Estimates, from a fitted model

For each compound: ML-estimated band gap [eV]; ML-estimated Young's modulus [gigapascals]
Ge<sub>4</sub>N<sub>5</sub>Rb [P2<sub>1</sub>/c, no. 14] = 3.09, 171
Tl<sub>1.98</sub>Na<sub>0.02</sub>TeS<sub>3</sub> = 1.63, 26.6
Ag<sub>0.85</sub>Cu<sub>0.15</sub>Cl = 2.90, 20.2
Ba<sub>0.85</sub>Mg<sub>0.15</sub>Ag<sub>2</sub>GeSe<sub>4</sub> = 1.55, 39.4
Zn<sub>0.99</sub>Y<sub>0.01</sub>O = 3.28, 116
VRb2KSe4 [Fddd, No. 70] = 1.82, 17.3
CsHg<sub>1.97</sub>Bi<sub>0.03</sub>Br<sub>5</sub> = 2.94, 16.8
SiYSe3 = 2.10, 48.4
HfS0.3Se1.7 = 1.24, 60
Br<sub>6</sub>Rb<sub>2</sub>Zr = 3.41, 18.1
Ba<sub>2</sub>GaLaTe<sub>5</sub> = 1.15, 42.3
Ba<sub>0.01</sub>Ga<sub>0.99</sub>P<sub>0.99</sub>Se<sub>0.01</sub> = 2.21, 130
MgTiS3 = 1.32, 91
AsOTmZn [P4/nmm, no. 129] = 1.83, 103
Pb0.98Cd0.02I2 = 2.51, 18.1
GaGeTe<sub>4</sub>Tl = 0.77, 29.4